Surrogate-model predictions

monoclinic hafnium oxide in P21/c, P(Hf)–O(i) center by ML-predicted HSE (remark: shallow levels aren't counted) -> (1-/3-) charge transition level above the VBM 4.48 eV
4H-silicon carbide, Br(Si)–P(C) center by ML-predicted HSE (remark: shallow levels aren't counted) -> (3+/2+) charge transition level above the VBM 0.2 eV